According to ML-DFT-HSE06, Fe4OF7 (space group Cmc21) has an electronic permittivity of 2.8.
According to ML-r²SCAN+U, Ba4SrMo3O12 (space group Immm) has a hole mass of 3.1 m_e.
According to an ML model of the study of a defect (r²SCAN+rVV10, against HSE06's band edges), the point defect N_i in MgHgZn2Se4 (space group I-42m) (remark: further charges may be stable) has a defect's formation energy in mid-gap, under the growth that favours it of 4.2 eV.
At the ML-DFT-HSE06 level, F on Se's site in Mg2Zn3SeS4 (space group I-4m2) (remark: further charges may be stable) shows a transition level above valence band (+1/0) of 2.7 eV.
According to ML-r²SCAN+D3, a-Ga7Ge18As39S36 (at.%) (remark: a learned potential made the glass) has a formation energy of -0.1 eV/atom.
At the ML-r²SCAN+rVV10 with HSE06 band edges level, the NiSi2(110)/1L GaS contact (remark: this method failed a lab check) shows an electron barrier of 1.1 eV.
According to ML-DFT-HSE06, Ba4InI3 (space group Cmmm) has an estimated band gap of 0.0 eV.
According to ML-HSE06 + spin-orbit coupling, the interface of In0.4375Ga0.5625Sb with In0.25Ga0.75As0.75Sb0.25, strained to GaSb (001) (remark: this method failed a lab check) has an electron barrier from the first layer into the second of -0.6 eV.